All results below come from a machine-learned surrogate that estimates what the named method would give; none is a calculation or measurement. Some random noise has been added.

[ML-r²SCAN+rVV10] The relaxed work of adhesion for molybdenum monocarbide (10$\bar{1}$1) covered first with an amount of zirconium equivalent to 2.83 ML and then with potassium (110) (remark: this method has passed no lab check, and failed one on pairs that react) is about 1.0 J/m².
Note that the ML-DFT (r2SCAN) best-site segregation energy for one gallium atom in place of a host Si atom where RhGa (relaxed from COD 1540930) meets silicon (111) (remark: an idealized interface) is -0.90 eV.
The predicted interstitial trapping energy (energy before capture minus energy after, neutral charge states throughout) for the complex formed when an interstitial tantalum atom joins the vacancy-centred Te3V cluster in diamond cubic Si (Fd-3m), using ML-hybrid DFT (HSE06), is about 1.2 eV.
[ML-hybrid DFT (HSE06)] The cluster binding energy (isolated neutral vacancy and dopants minus the neutral cluster) for a complex of one vacancy and one Mg and two Ga on adjoining lattice sites in silicon-I is 4.6 eV.
System: nitrogen at an interstitial site located at the silicon (100)/TiGa$_3$ boundary (remark: an idealized interface); functional: ML-DFT (r2SCAN); segregation energy (negative when the best interface site is more stable than a site inside the semiconductor): -1.86 eV.
Method: ML-DFT (r2SCAN); property: best-site segregation energy; structure: one copper atom in an interstitial position at the plane of contact between hafnium carbide and SiGe (100) (remark: an idealized interface); value: about -1.6 eV.
With ML-DFT (r2SCAN), the best-site segregation energy (interface minus semiconductor interior) for aluminum on a host lattice site at the interface of Au$_2$Ga (relaxed from COD 1510410) on silicon (110) (remark: an idealized interface) is about -0.6 eV.
In the case of the interface between rhodium (111) and rutile-structured titanium dioxide (110) containing carbon at a coverage of 0.83 ML (remark: this method failed a lab check: a work of adhesion's change between two substrates), the relaxed work of separation from ML-r²SCAN+rVV10 is about 0.74 J/m².
The ML-DFT (r2SCAN) value of the solute segregation energy (energy with the dopant at its preferred interface site less that with it in the semiconductor) for one titanium atom in an interstitial position in the interfacial region of zirconium digermanide (C49)/silicon (100) (remark: an idealized interface) is -1.7 eV.
With the ML-hybrid DFT (HSE06) functional, the binding energy of the complex (isolated defects minus complex) for neutral defects for the As(N)–Feᵢ center in gallium(III) nitride (GaN) works out to about 0.9 eV.
If you need the best-site segregation energy (interface minus semiconductor interior) for a single hafnium interstitial at the interface of silicon (100) with an overlayer of a-Lu$_{0.8}$Ti$_{0.2}$O$_{1.6}$ (remark: an idealized interface; a learned potential made the glass), ML-DFT (r2SCAN) gives -2.6 eV.
Going by ML-DFT (r2SCAN), the relaxed separation energy per unit area for a layer of titanium nitride (001) on a substrate of dimolybdenum carbide (111) with a sheet density of 7.5e14 sulfur atoms per cm² sandwiched between them (remark: not checked against measurements) should be 0.60 J/m².
